ML-r²SCAN+U gives Na2GeSi2O7 in C2/c a G of 45 GPa.